Estimates from a network trained on simulations for possibly hypothetical materials (not simulated directly)

ML-DFT (r2SCAN) run on Y3ScO6 (Cmc21) finished: optical birefringence = 0.06
ML-DFT (r2SCAN) run on Mg(OH)F (magnesium hydroxyfluoride) (P2₁2₁2₁) finished: optical birefringence = 0.02
ML-hybrid DFT (HSE06) run on La2NiSO6 (P21/c) finished: optical birefringence = 0.04
ML-hybrid DFT (HSE06) run on Sr2Bi2O2S3 (C2/m) finished: optical birefringence = 0.84
ML-r2SCAN and HSE06 run on Ba₂La₂Si₄O₁₃ (C2/c) finished: optical birefringence = 0.03
ML-hybrid DFT (HSE06) run on CuZnAl₂GeAs₃S₂ (C222) finished: optical birefringence = 0.05
ML-DFT (r2SCAN) run on HoWO₄Cl (P1̄) finished: optical birefringence = 0.07
ML-hybrid DFT (HSE06) run on W₁₁MoO₃₆ (Pmmm) finished: optical birefringence = 0.18
ML-r2SCAN and HSE06 run on SrPdCrO₆ (P3̄1c) finished: optical birefringence = 0.97
ML-hybrid DFT (HSE06) run on RbLiTeO₃·2H₂O (P1) finished: optical birefringence = 0.07
ML-hybrid DFT (HSE06) run on CaP₂O₇ (C2/c) finished: optical birefringence = 0.08
ML-r2SCANh, of the electrons alone, at long wavelengths run on NaBiTi3 (R-3) finished: optical birefringence = 0.70
ML-hybrid DFT (HSE06) run on GeS₂ (germanium disulfide) (P6₃mc) finished: optical birefringence = 0.58
ML-hybrid DFT (HSE06) run on MnGeB₈H₄Se₄O (P1̄) finished: optical birefringence = 0.21
ML-hybrid DFT (HSE06) run on Li32Mo7WN16O16 (P-1) finished: optical birefringence = 0.15
ML-hybrid DFT (HSE06) run on SrCoN₃ (C2/m) finished: optical birefringence = 1.23